Estimated by a model fitted to DFT

Formula, Theory, Remark, W_sep [J/m²]
δ-NbN (100)/Zr9S2 (001), ML-estimated r²SCAN+rVV10, -, 3.21
Pm-3m LiTl(111) on P3221 SiO2(10-10), ML-estimated r²SCAN+rVV10, this method failed a lab check: work of separation, 2.46
La2BiO2 (103)/Tm (10-11), ML-estimated r²SCAN+rVV10, -, 2.31
Ta2C (0001)/YSF (0001), ML-estimated r²SCAN+rVV10, this method failed a lab check: work of separation, 1.27